the Rb₂S₃(010)/Si(110) interface, lattice match 2 was studied in ML-r²SCAN+rVV10 with HSE06 band edges, where its electron barrier from Si into Rb₂S₃ equals 0.18 eV.

the CuInSe₂(110)/cubic C(100) interface was studied in ML-r²SCAN+rVV10 with HSE06 band edges, where its electron barrier from C into CuInSe₂ equals -4.26 eV.

the La₂Hf₂O₇(110)/GdScO₃(100) interface was studied in ML-r²SCAN+rVV10 with HSE06 band edges (remark: 4f levels left out), where its electron barrier from GdScO₃ into La₂Hf₂O₇ equals -0.17 eV.

P-3m1 La2O2Se(0001) on P-4m2 AlInP2(100) [zincblende (110)], fit 2 was studied in ML-r²SCAN+rVV10 with HSE06 band edges, where its electron barrier from AlInP₂ into La₂O₂Se equals 0.21 eV.